Q: What does ML-r2SCAN+rVV10 with HSE06 band edges give for Pa-3 PdSb2(110) on Cmcm CaPtO3(110) (remark: this method failed a lab check)?
A: The electron barrier is 2.03 eV.

Q: What does ML-r2SCAN+rVV10 with HSE06 band edges give for Pm-3m YMg(100) on I4/mmm Sr2TiO4(001) (remark: this method failed a lab check)?
A: The electron barrier is -0.05 eV.

Q: What does ML-r2SCAN+rVV10 with HSE06 band edges give for cubic Ir (110)/cubic ScPtSb (110) (remark: this method failed a lab check)?
A: The electron barrier is 0.85 eV.

Q: What does ML-r2SCAN+rVV10 with HSE06 band edges give for Pm-3m NdHg(100) on F-43m AlSb(111)B, fit 2 (remark: this method failed a lab check; 4f levels left out)?
A: The electron barrier is 0.79 eV.